These calculated values have been blurred a little, so none is exact

| compound | symmetry | system | method | result |
|---|---|---|---|---|
| diamond cubic Si | Fd-3m | Ga on Si's site next to interstitial Cr | approximate HSE06 hybrid DFT | association energy (p-type limit, E_F = E_v, positive means attraction) 1.25 eV |
| theta-aluminum(III) oxide | - | gallium–gallium defect pair (GaAl–GaAl) | approximate HSE06 hybrid DFT | association energy (Ga_Al^0 + Ga_Al^0 → (Ga_Al–Ga_Al)^0, positive means attraction) 0.28 eV |